Estimated by a model fitted to DFT

Formula  Space group  System  Functional  Remark  Result
zinc blende InP  -  vacancy–oxygen defect pair (VIn–OP)  estimated hybrid DFT (HSE06)  -  binding energy (positive if they attract) (between neutral defects) 2.06 eV
InGaZnO4  P2/m, #10  indium–barium defect pair (In_i–Ba_Zn), alloy in an ordered configuration  surrogate hybrid DFT (HSE06)  -  binding energy (positive if they attract) (Ba_Zn(0) + In_i(+3) → Ba_Zn–In_i(+3)) 0.47 eV
cubic GaAs  -  carbon–sulfur defect pair (C_i–S_As)  ML-hybrid DFT (HSE06)  -  binding energy (positive if they attract) (S_As(+1) + C_i(0) → S_As–C_i(+1)) 0.43 eV
zinc blende ZnTe  F-43m, #216  vacancy-assisted diffusion of substitutional oxygen on tellurium sites, doubly negative  ML-DFT (r2SCAN)  -  migration barrier 2.08 eV
sphalerite-type CdTe  -  cadmium–silver defect pair (CdTe–AgCd)  ML-estimated hybrid DFT (HSE06)  -  binding energy (positive if they attract) (Ag_Cd(-1) + Cd_Te(+2) → Ag_Cd–Cd_Te(+1)) 1 eV
α-Al2O3  R-3c, #167  defect pair of vanadium in an interstitial position and calcium on the aluminum site  estimated hybrid DFT (HSE06)  -  binding energy (positive if they attract) (Fermi level at the valence band's top) -0.16 eV
diamond cubic Si  Fd-3m  As on Si's site next to interstitial Co  estimated hybrid DFT (HSE06)  shallow levels aren't counted  transition level above valence band (+2/+1) 0.66 eV
tetragonal SrTiO3  I4/mcm  Ga on Sr's site next to P on O's site  surrogate hybrid DFT (HSE06)  shallow levels aren't counted  transition level above valence band (+6/+4) 1.73 eV
cubic Sc2O3  Ia-3, #206  zinc–iodine defect pair (ZnSc–IO)  surrogate hybrid DFT (HSE06)  shallow levels aren't counted  transition level below conduction band (+2/0) 4.56 eV
wurtzite AlN  P63mc  Sr on Al's site next to interstitial Be  ML-estimated hybrid DFT (HSE06)  -  binding energy (positive if they attract) (Sr_Al(0) + Be_i(+2) → Sr_Al–Be_i(+2)) 1.02 eV
hexagonal La2O3  P-3m1, #164  zinc–chlorine defect pair (ZnLa–ClO)  ML-predicted hybrid DFT (HSE06)  -  binding energy (positive if they attract) (between neutral defects) 5.44 eV
monoclinic ZrO2  P2_1/c, #14  cobalt–selenium defect pair (Co_i–Se_O)  ML-estimated hybrid DFT (HSE06)  shallow levels aren't counted  transition level above valence band (+4/+3) 1.29 eV
alpha-quartz SiO2  P3_221, #154  zinc–calcium defect pair (ZnSi–CaSi)  ML-hybrid DFT (HSE06)  -  binding energy (positive if they attract) (Ca_Si(-1) + Zn_Si(-2) → Ca_Si–Zn_Si(-3)) -0.72 eV
c-BN  -  manganese–manganese defect pair (Mn_i–Mn_i)  estimated hybrid DFT (HSE06)  shallow levels aren't counted  transition level above valence band (+1/0) 4.27 eV
sinoite (Si2N2O)  -  iron–iodine defect pair (Fe_i–I_O)  estimated hybrid DFT (HSE06)  -  binding energy (positive if they attract) (I_O(-1) + Fe_i(0) → I_O–Fe_i(-1)) 0.71 eV
zinc blende GaP  -  yttrium–lanthanum defect pair (YGa–LaGa)  ML-hybrid DFT (HSE06)  -  binding energy (positive if they attract) (La_Ga(0) + Y_Ga(0) → La_Ga–Y_Ga(0)) -0.05 eV
β-Si3N4  P63/m  Ca on Si's site next to Ga on Si's site  ML-estimated hybrid DFT (HSE06)  -  binding energy (positive if they attract) (Fermi level at the conduction band's bottom) -1.31 eV
molybdenite (MoS2)  P6_3/mmc, #194  cobalt–rhenium defect pair (Co_i–Re_Mo)  estimated hybrid DFT (HSE06)  -  binding energy (positive if they attract) (Re_Mo(0) + Co_i(+1) → Re_Mo–Co_i(+1)) 0 eV
zinc blende SiGe  F-43m, #216  defect pair of vanadium on the germanium site and arsenic on the silicon site, alloy in an ordered configuration  ML-estimated hybrid DFT (HSE06)  -  binding energy (positive if they attract) (Fermi level at the valence band's top) -0.04 eV
GeO2  P42/mnm  Mn migration by the interstitial mechanism, rutile, charge 0  surrogate DFT (r2SCAN)  -  migration barrier 0.39 eV
zircon-type HfSiO4  I4_1/amd, #141  antimony hopping between interstitial positions, singly positive  surrogate DFT (r2SCAN)  -  migration barrier 0.63 eV
wurtzite GaN  P6_3mc, #186  oxygen–hydrogen defect pair (O_i–H_i)  ML-hybrid DFT (HSE06)  -  binding energy (positive if they attract) (H_i(+1) + O_i(-2) → H_i–O_i(-1)) 2.1 eV
monoclinic HfO2  P21/c  Mg on Hf's site next to interstitial Mn  estimated hybrid DFT (HSE06)  -  binding energy (positive if they attract) (Fermi level at mid-gap) 1.88 eV
cubic diamond (C)  -  fluorine–magnesium defect pair (F_i–Mg_C)  ML-predicted hybrid DFT (HSE06)  shallow levels aren't counted  transition level above valence band (-1/-2) 3.91 eV
4H-SiC  P63mc  Sn on C's site next to interstitial Mn  ML-predicted hybrid DFT (HSE06)  -  binding energy (positive if they attract) (Fermi level at the conduction band's bottom) 0.3 eV
c-In2O3  -  carbon–titanium defect pair (C_i–Ti_In)  estimated hybrid DFT (HSE06)  shallow levels aren't counted  transition level above valence band (+5/+3) 1.4 eV
CaF2  Fm-3m  Nb on Ca's site next to interstitial F  surrogate hybrid DFT (HSE06)  -  binding energy (positive if they attract) (Nb_Ca(+3) + F_i(-1) → Nb_Ca–F_i(+2)) 1.94 eV
cubic ZnS  -  hydrogen–phosphorus defect pair (H_i–P_Zn)  ML-hybrid DFT (HSE06)  -  binding energy (positive if they attract) (Fermi level at the conduction band's bottom) -0.11 eV
beta-Ga2O3  C2/m, #12  zinc–molybdenum defect pair (ZnGa–MoGa)  surrogate hybrid DFT (HSE06)  -  binding energy (positive if they attract) (Mo_Ga(0) + Zn_Ga(-1) → Mo_Ga–Zn_Ga(-1)) 0.05 eV
cubic Y2O3  -  nitrogen–fluorine defect pair (N_i–F_O)  ML-estimated hybrid DFT (HSE06)  shallow levels aren't counted  transition level below conduction band (0/-1) 2.15 eV
Ge  Fd-3m  W migration by the vacancy mechanism, diamond-cubic, on Ge's site, paired with a vacancy of Ge, charge -2  estimated hybrid DFT (HSE06)  -  migration barrier 1.64 eV
YF3  Pnma  Br migration by the vacancy mechanism, orthorhombic, on F's site, paired with a vacancy of F, charge +1  surrogate hybrid DFT (HSE06)  -  migration barrier 1.49 eV